Rough figures, taken from calculations and perturbed at random

approximate HSE06 run on rutile TiO2 [P42/mnm], Ga substituting for Ti paired with Mg replacing a Ti atom (remark: sensitive to the host's soft mode; Ga_Ti–Mg_Ti(0) may not be converged) finished: ε(0/-3) − E_V = 0.63 eV
approximate HSE06 run on InGaZnO4 [P2/m], Ga on the Zn sublattice next to Hf on the In sublattice, an ordered alloy finished: complex binding energy with E_F at the valence band's top = -0.1 eV